Output of a DFT surrogate for possibly hypothetical materials (not first-principles results):

[ML-DFT (r2SCAN)] cubic CrZr3Hf12Sb16 (Im-3m): estimated electronic band gap = 0.00 eV